ML-r2SCAN meta-GGA gives a V_{Ti}⁰ center in tetragonal ordered Ti2Ga2.5Al0.5 [P4/m, #83] (titanium-rich environment) a defect formation energy of 2.03 eV.
ML-r2SCAN meta-GGA gives a neutral Cu vacancy in CaCuAsO4 [Imma] (Cu-rich) a defect formation energy of 0.02 eV.